# Learned estimates of DFT results for possibly hypothetical materials (not first-principles results)

[ML-HSE06] Ga4SbAs3 [P-43m], C on Sb's site (remark: further charges may be stable): acceptor ionization energy (0/-1) = 0.04 eV